Machine-learning estimates for possibly hypothetical materials (not calculations)

Calculations on ReIr8 (No. 139) with ML-r2SCAN yield an average sound velocity of 3.7 km s⁻¹.
With ML-r2SCAN, we obtain for Ca5Y2Mg2Zr (R3m) a universal anisotropy index A^U of 1.0.